Surrogate-model predictions (not calculations):

InAs0.1875P0.375Sb0.4375/InAs heterojunction, strained to Al0.8125Ga0.1875Sb (001); ML-HSE06 + spin-orbit coupling (remark: this method failed a lab check); electron barrier from the first layer into the second: -0.4 eV